Predictions of a model fitted to DFT for real and hypothetical materials (not calculations)

Crystal, Symmetry, Theory, Predicted band gap [eV]
C16H16Br2Si2O3, "P-1, triclinic", ML-DFT-HSE06, 4.24
Sr2Cr2Ge2O9, "P-1, triclinic", ML-GW (G0W0 from r2SCAN), 4.34